Properties predicted by machine learning for possibly hypothetical materials (not first-principles results)

Within ML-HSE06 + SOC, InAs/In0.25Al0.75As0.25Sb0.75 on In0.875Al0.125As(110) (remark: this method failed a lab check) is found to have a valence band step from In0.25Al0.75As0.25Sb0.75 to InAs of -0.3 eV.
Zn0.4375Hg0.5625S/Mg0.1875Zn0.8125Se on Si0.25Ge0.75(001) was studied in ML-HSE06 + SOC (remark: this method failed a lab check), where its valence band step from Zn0.8125Mg0.1875Se to Hg0.5625Zn0.4375S equals -0.1 eV.
Within ML-HSE06 + SOC, Ga0.875In0.125As/Zn0.375Cd0.5Mg0.125S on InP(001) (remark: this method failed a lab check) is found to have a valence band step from Zn0.375Cd0.5Mg0.125S to In0.125Ga0.875As of 1.5 eV.
Within ML-HSE06 + SOC, Al0.3125Ga0.6875As0.5625P0.4375/Ge0.5Si0.5 on GaAs(001) (remark: this method failed a lab check) is found to have a valence band step from Si0.5Ge0.5 to Al0.3125Ga0.6875As0.5625P0.4375 of -0.5 eV.
Within ML-HSE06 + SOC, In0.5Al0.0625Ga0.4375As/Ga0.1875Al0.8125As on GaAs(001) (remark: this method failed a lab check) is found to have a valence band step from Al0.8125Ga0.1875As to In0.5Al0.0625Ga0.4375As of 0.6 eV.
In0.5625Al0.25Ga0.1875As/Cd0.75Hg0.25S on InP(110) was studied in ML-HSE06 + SOC (remark: this method failed a lab check), where its valence band step from Hg0.25Cd0.75S to In0.5625Al0.25Ga0.1875As equals 1.0 eV.
In0.25Ga0.75As0.3125P0.6875/In0.125Al0.1875Ga0.6875As0.75Sb0.25 on AlAs(001) was studied in ML-HSE06 + SOC (remark: this method failed a lab check), where its valence band step from In0.125Al0.1875Ga0.6875As0.75Sb0.25 to In0.25Ga0.75As0.3125P0.6875 equals -0.6 eV.
Al0.125Ga0.875As/Al0.5Ga0.5As on Zn0.625Mg0.375Se(001) was studied in ML-HSE06 + SOC (remark: this method failed a lab check), where its valence band step from Al0.5Ga0.5As to Al0.125Ga0.875As equals 0.2 eV.
Within ML-HSE06 + SOC, Ga0.3125Al0.6875P/Ge0.875Si0.125 on GaP(110) (remark: this method failed a lab check) is found to have a valence band step from Si0.125Ge0.875 to Al0.6875Ga0.3125P of -1.7 eV.
Within ML-HSE06 + SOC, InP/In0.125Al0.3125Ga0.5625As0.5625P0.4375 on GaAs0.6875P0.3125(001) (remark: this method failed a lab check) is found to have a valence band step from In0.125Al0.3125Ga0.5625As0.5625P0.4375 to InP of 0.1 eV.
Within ML-HSE06 + SOC, Al0.1875Ga0.8125As0.75P0.25/AlP0.625As0.375 on In0.49Ga0.51As(110) (remark: this method failed a lab check) is found to have a valence band step from AlAs0.375P0.625 to Al0.1875Ga0.8125As0.75P0.25 of 0.5 eV.
In0.4375Al0.3125Ga0.25P/Ga0.5In0.5As on GaAs(001) was studied in ML-HSE06 + SOC (remark: this method failed a lab check), where its valence band step from In0.5Ga0.5As to In0.4375Al0.3125Ga0.25P equals -0.8 eV.